Estimates only: a machine-learned model predicted what each named method would give, and no value below is a calculation or measurement. Some random noise has been added.

Note on the nearest-neighbour configuration of Hf at a site normally held by Ge and Zr at a site normally held by Ge in SiGe (F-43m): neutral binding energy (referenced to the two isolated neutral defects, positive if pairing is favoured) with estimated HSE06 is 0.6 eV.
The entry for one Zn atom in place of a host Ge atom and an extra Cr atom between lattice sites in adjacent positions in the germanium lattice records the estimated HSE06 complex binding energy (sum of the two neutral formation energies minus that of the neutral pair) as about 1.66 eV.
For Cl occupying one Si site in the first coordination shell of the Br-on-Si substitution in silicon, estimated HSE06 gives the complex binding energy (sum of the two neutral formation energies minus that of the neutral pair) as 2.8 eV.
What does estimated HSE06 give for the pair dissociation energy (energy needed to split the neutral pair into isolated neutral defects) of a single vanadium interstitial adjacent to Ru occupying one Ge site in SiGe, ordered as zinc blende (the real alloy is random)? 2.1 eV.
For the Co_i defect held at a single C2V defect in germanium, the sequential binding energy (energy with which the preformed neutral cluster holds one further neutral interstitial) at the estimated HSE06 level of theory is about 3.47 eV.
According to estimated HSE06, the binding energy of the added interstitial for the S_i defect attached to the vacancy-dopant cluster Sn4V in germanium (remark: all defects neutral) equals 2.48 eV.
Estimated HSE06 predicts the interstitial-to-cluster binding energy for one Pd atom in an interstitial position bound to a single Sb3V defect in Si (Fd-3m) (remark: all defects neutral) to be 2.07 eV.
